We used a machine-learned model to estimate what the named method would give for every value below; these are not calculations or measurements. Some random noise has been added.

Within estimated r2SCAN, the separation energy per unit area (after relaxation, impurity kept on the side that minimizes the energy) for an interface holding 6.7 O atoms per square nanometre between Cu(001) and ζ-Fe2N-structured V2C(111) (remark: not checked against measurements) comes to 1.2 J/m2.
At the estimated HSE06 level, the interstitial trapping energy for a complex of one vacancy and two Al on adjoining lattice sites in Si with the Cu_i defect attached (remark: all defects neutral) is about 2.4 eV.
Density functional theory with estimated r2SCAN+rVV10 puts the relaxed separation work (lower of the values for leaving the impurity on the film or on the substrate) for an interface holding O at an areal density of 3.5 nm^-2 between CuPd(110) and delafossite-structured PtCoO2(11-20) (remark: this method has passed no lab check, and failed one on pairs that react) at 2.37 J/m2.
The table lists the estimated r2SCAN+rVV10 relaxed separation energy per unit area for an interface holding 1/2 ML of Mn between Ir(111) and fluorite-structured SrF2(110) (remark: this method failed a lab check: a work of adhesion's change between two substrates) as 1.4 J/m2.
If estimated r2SCAN+rVV10 is used for the Sn(100)-on-rock salt-structured TiN(001) interface carrying 11.2 atoms of S per square nanometre (remark: this method has passed no lab check, and failed one on pairs that react), the resulting film-substrate work of separation (including relaxation, with the impurity remaining on the surface where it is more stable) is about 1.15 J/m2.
Next is a pair made of interstitial Cl and interstitial Pd in zinc-blende cadmium telluride (F-43m), where estimated HSE06 puts the association energy for neutral pair from neutral constituents (energy cost of separating the pair) at about 0.9 eV.
Going by estimated r2SCAN, the interfacial segregation energy for the Yb (fcc)/Si(111) interface with Ta at an interstitial site (remark: an idealized interface) should be -1.7 eV.
We consider the Sc-Au pair (Sc(Cd)–Au(i)) in cubic CdTe, for which the estimated HSE06 binding energy Eb (neutral pair from neutral constituents, isolated defects minus complex) is about 0.9 eV.
Modelling one Hf atom in an interstitial position at the Ca/SiGe(100) interface (remark: an idealized interface) with estimated r2SCAN, one finds that the best-site segregation energy is -1.42 eV.
Estimated r2SCAN+rVV10 predicts the interfacial work of separation (both surfaces relaxed, impurity retained by the one that binds it more strongly) for Bi(0001) bonded to MoN-terminated δ-MoN-structured MoN(11-20) with F at 3/4 monolayer coverage in between (remark: this method has passed no lab check, and failed one on pairs that react) to be about 0.5 J/m2.
With exchange and correlation described by estimated r2SCAN, the segregation energy (dopant energy at the best interface site minus that inside the semiconductor) for W at an interstitial site at an interface site in the CuZn (relaxed from COD 9008814)/Si(111) stack (remark: an idealized interface) is -1.1 eV.
If estimated HSE06 is used for a Re–Be defect pair (Re_Al–Be_Al) in alpha-Al₂O₃, the resulting Eb (energy cost of separating the pair) for neutral pair from neutral constituents is about 2.23 eV.
